Estimates for ideal, clean interfaces

CrB(010)/Ca2SnO4(111) interface by estimated r2SCAN+rVV10 (remark: this method failed a lab check: work of separation) => ideal work of separation 2.05 J/m^2
Au(111)/Y3Ge5(010) interface by estimated r2SCAN+rVV10 => ideal work of separation 2.08 J/m^2